{"formula": "BiMgTe₃(114) slab", "sg": "#107", "xc": "ML-r2SCAN+rVV10", "E_surf [J/m^2]": 0.34}
{"formula": "GaS₃Sc₄(10-13) slab", "sg": "#194", "xc": "ML-r²SCAN", "E_surf [J/m^2]": 1.07}
{"formula": "BBeMo(10-11) slab", "sg": "#187", "xc": "ML-r²SCAN", "E_surf [J/m^2]": 2.93}
{"formula": "As₄CoMn₃(10-11) slab", "sg": "#164", "xc": "ML-r²SCAN", "E_surf [J/m^2]": 0.96}
{"formula": "Hf4NbN4", "sg": "I4/m", "case": "(001) surface", "xc": "ML-r²SCAN", "E_surf [J/m^2]": 1.76}
{"formula": "AsHgNaSe₄(121) slab", "sg": "#82", "xc": "ML-r2SCAN+rVV10", "E_surf [J/m^2]": 0.33}
{"formula": "SrGeBi", "sg": "Cmcm", "case": "(001) surface", "xc": "ML-r2SCAN+rVV10", "E_surf [J/m^2]": 0.57}
{"formula": "BSc₂(11-20) slab", "sg": "#160", "xc": "ML-r²SCAN", "E_surf [J/m^2]": 1.43}